Please note that all values here are machine-learned estimates of the indicated method's results, not actual calculations or measurements. Some random noise has been added.

Estimated HSE06 predicts the neutral-pair binding energy for the 1NN complex of Zn at an interstitial site with interstitial Sc in SiGe to be about 1.2 eV.
The estimated HSE06 prediction for the neutral-pair binding energy of the first-neighbour pair formed by one S atom adsorbed on the sheet and an added Co atom on top of the layer in monolayer MoS2 is 2.7 eV.
The value we adopt for the estimated HSE06 pairing energy (isolated neutral defects minus neutral pair, positive if bound) of SiGe (F-43m) containing the Ag interstitial and a vacancy left by a missing Ge atom as nearest neighbours is 2.93 eV.
With exchange and correlation described by estimated HSE06, the defect-pair binding energy for Ga2O3 (C2/m) containing an empty O lattice site and Cr on the Ga sublattice as nearest neighbours (remark: all defects neutral) is -0.6 eV.
As for the nearest-neighbour pair of the W vacancy and the Co_W substitutional defect in monolayer WS2, the pair binding energy (energy of the isolated neutral defects minus that of the neutral pair) with estimated HSE06 comes out at about 0.59 eV.
Evaluating the solute segregation energy (energy with the dopant at its preferred interface site less that with it in the semiconductor) for an interface between YIn3 and Si(110) containing a single B atom replacing Si (remark: an idealized interface) with estimated r2SCAN gives about -0.62 eV.
In this work, the segregation energy for one Se atom in place of a host Si atom at the Sn/Si(110) interface (remark: an idealized interface) at the estimated r2SCAN level is about -1.7 eV.
For a system consisting of the nearest-neighbour configuration of Mo at a site normally held by B and a single B vacancy in BN (P63/mmc), the estimated HSE06 association energy (energy released on pairing, with all species neutral) is 4.9 eV.
The predicted segregation energy (negative when the best interface site is more stable than a site inside the semiconductor) for an interface between V3Ge and Si(111) containing the Na_i defect (remark: an idealized interface), using estimated r2SCAN, is about -0.9 eV.
Method: estimated r2SCAN+rVV10; property: relaxed film-substrate work of separation; structure: Nb(110) on Ta2C(0001) (anti-CdI2 structure) with 2/3 ML of Cl trapped beneath the film (remark: this method has passed no lab check, and failed one on pairs that react); value: 0.93 J/m2.
